Estimates for ideal, clean interfaces

At the ML-r2SCAN+rVV10 level, BaSiF6 (11-20) grown on Ba2ZnN2 (101) shows a work of separation of 0.4 J m⁻². At the ML-r2SCAN+rVV10 level, I-4 Ni3P(110) on Pm-3m RuAl(100) shows a work of separation of 4.6 J m⁻². At the ML-r2SCAN+rVV10 level, PtCoO2 (0001) grown on Sr2Ge (010) (remark: this method failed a lab check: work of separation) shows a work of separation of 3.8 J m⁻². At the ML-r2SCAN+rVV10 level, Ag2BaS2 (0001) grown on Cs2O (0001) shows a work of separation of 0.4 J m⁻². At the ML-r2SCAN+rVV10 level, Ti (0001) grown on Ta2B (101) shows a work of separation of 4.8 J m⁻². At the ML-r2SCAN+rVV10 level, Ba4Sb2O (001) grown on InS (100) shows a work of separation of 0.9 J m⁻². At the ML-r2SCAN+rVV10 level, hexagonal C (0001) grown on SiO2 (100) (P4_32_12) (remark: this method failed a lab check: work of separation) shows a work of separation of 0.4 J m⁻². At the ML-r2SCAN+rVV10 level, Co(0001) on Sr2TiO4(001) (K2NiF4 structure) (remark: this method failed a lab check: a work of adhesion's change between two substrates) shows a work of separation of 1.1 J m⁻². At the ML-r2SCAN+rVV10 level, TiGe2 (111) grown on RbCl (110) (remark: this method failed a lab check: work of separation) shows a work of separation of 0.3 J m⁻². At the ML-r2SCAN+rVV10 level, LiTl (110) grown on NdSb (100) shows a work of separation of 0.8 J m⁻². At the ML-r2SCAN+rVV10 level, ErMg (110) grown on Ti (10-11) shows a work of separation of 2.9 J m⁻². At the ML-r2SCAN+rVV10 level, TaN (10-10) (P-6m2) grown on Zr (10-11) shows a work of separation of 3.8 J m⁻². According to ML-r2SCAN+rVV10, Fm-3m Al(111) on Fm-3m CsF(100) (remark: this method failed a lab check: work of separation) has a work of separation of 0.2 J m⁻². According to ML-r2SCAN+rVV10, ScB12 (100) grown on TaN (10-10) (P-62m) has a work of separation of 4.2 J m⁻². At the ML-r2SCAN+rVV10 level, Cs (111) grown on V2GaC (0001) shows a work of separation of 0.8 J m⁻². According to ML-r2SCAN+rVV10, YSi (010) grown on La2BiO2 (101) has a work of separation of 1.7 J m⁻². At the ML-r2SCAN+rVV10 level, SrHg (111) grown on Ta2Ni (110) shows a work of separation of 2.5 J m⁻². At the ML-r2SCAN+rVV10 level, Ti6Ge5 (110) grown on Mo (110) shows a work of separation of 4.3 J m⁻². According to ML-r2SCAN+rVV10, Fm-3m Rb2Te(110) on Fm-3m CaSe(100) has a work of separation of 0.3 J m⁻². According to ML-r2SCAN+rVV10, Pm-3m RuAl(100) on P63/mmc Zr(10-10) has a work of separation of 5.8 J m⁻². According to ML-r2SCAN+rVV10, Cu3AsS4 (010) grown on CuPN2 (110) has a work of separation of 1 J m⁻². According to ML-r2SCAN+rVV10, Cr (100) grown on YNiSb (110) (remark: this method failed a lab check: work of separation) has a work of separation of 2.2 J m⁻². According to ML-r2SCAN+rVV10, Fm-3m Ca(100) on P63/mmc AuSn(0001) has a work of separation of 2.9 J m⁻². According to ML-r2SCAN+rVV10, In (101) grown on LaZn5 (10-10) has a work of separation of 1.8 J m⁻². At the ML-r2SCAN+rVV10 level, Mg2Ge (111) grown on Ba2Bi2O5 (100) shows a work of separation of 0.8 J m⁻². According to ML-r2SCAN+rVV10, Cmce Ba2PdF6(100) on F-43m GaSb(100) has a work of separation of 1 J m⁻². At the ML-r2SCAN+rVV10 level, cubic C (111) grown on Ca3VN3 (010) shows a work of separation of 0.7 J m⁻². At the ML-r2SCAN+rVV10 level, PbF2 (110) grown on ZnTe (110) shows a work of separation of 0.6 J m⁻². At the ML-r2SCAN+rVV10 level, ilmenite-type CaSnO3 (10-14) grown on K2Te (110) shows a work of separation of 0.9 J m⁻². According to ML-r2SCAN+rVV10, TiAl (101) grown on ScNbO4 (110) (remark: this method failed a lab check: work of separation) has a work of separation of 1.6 J m⁻². According to ML-r2SCAN+rVV10, NbAs (001) grown on HfC (100) has a work of separation of 3 J m⁻². At the ML-r2SCAN+rVV10 level, ZnO (10-10) grown on MgI2 (01-11) shows a work of separation of 0.9 J m⁻².